Provenance: each value below was estimated by a machine-learned model emulating the named method, and none was calculated or measured. Some random noise has been added.

The short answer is that the ML-estimated r2SCAN+rVV10 relaxed interfacial work of separation for monazite-type LaPO4(010) coated with Rh(111), with 5.8e14 Mg atoms per square centimetre at the boundary (remark: this method failed a lab check: a work of adhesion's change between two substrates) is 1.5 J/m².
For reference, the ML-estimated HSE06 complex binding energy (sum of the two neutral formation energies minus that of the neutral pair) for the nearest-neighbour pair of the Ru interstitial and substitutional S on the As site in GaAs (F-43m) is about 0.31 eV.
The ML-estimated HSE06 neutral binding energy (referenced to the two isolated neutral defects, positive if pairing is favoured) for a single Pd atom replacing Si next to S at a site normally held by O in hafnon, HfSiO4 is 2.1 eV.
Question: For the Au_i defect captured by a single Cd vacancy in CdTe (F-43m), what is the pair binding strength (energy by which the neutral pair lies below its separate neutral constituents) in ML-estimated HSE06? Answer: 1.69 eV.
Entry for Cu(111) deposited over 5.1 atoms/nm² of S on B2O3(01-11) (trigonal boria structure) (remark: not checked against measurements): ML-estimated r2SCAN relaxed separation work = 0.01 J/m².
In the case of the Pd_i defect at the boundary between SiGe(110) and a film of Na (bcc) (remark: an idealized interface), the segregation energy (final minus initial energy as the dopant leaves the semiconductor interior for the best interface site) from ML-estimated r2SCAN is -1.1 eV.
Our ML-estimated HSE06 estimate of the neutral complex binding energy for a complex of a vacancy on the La sublattice and a single Re atom replacing La at nearest-neighbour separation in La2O3 (P-3m1) is 1.1 eV.
Within ML-estimated HSE06, the pairwise binding energy for Ni on the Ge sublattice with an interstitial Au atom as its nearest neighbour in Ge (Fd-3m) (remark: all defects neutral) comes to 1.2 eV.
